Estimated by a model fitted to DFT

Task: estimate the ML-estimated r2SCAN+rVV10 result for I4/mcm Zr2Si(001) on Fm-3m LaSb(100).
Answer: work of separation 2.13 J/m²

Task: estimate the ML-estimated r2SCAN+rVV10 result for P-6m2 ZrTe(11-20) on Im-3m Cr(100).
Answer: work of separation 1.59 J/m²

Task: estimate the ML-estimated r2SCAN+rVV10 result for LaCd(100)/KAlF4(001) (remark: this method failed a lab check: work of separation).
Answer: work of separation 0.17 J/m²

Task: estimate the ML-estimated r2SCAN+rVV10 result for Ti3InN(110)/AgAlO2(10-10) (remark: this method failed a lab check: work of separation).
Answer: work of separation 3.37 J/m²

Task: estimate the ML-estimated r2SCAN+rVV10 result for TiN(100)/TaS2(0001).
Answer: work of separation 1.68 J/m²

Task: estimate the ML-estimated r2SCAN+rVV10 result for Mg(10-10)/YAg(110).
Answer: work of separation 1.96 J/m²

Task: estimate the ML-estimated r2SCAN+rVV10 result for Fm-3m Pt(110) on P63/mmc Ti2GaN(0001).
Answer: work of separation 6.2 J/m²

Q: What does ML-estimated r2SCAN+rVV10 give for Fd-3m LaPt2(100) on F-43m ZnS(110) (remark: this method failed a lab check: work of separation)?
A: The work of separation is 1.62 J/m².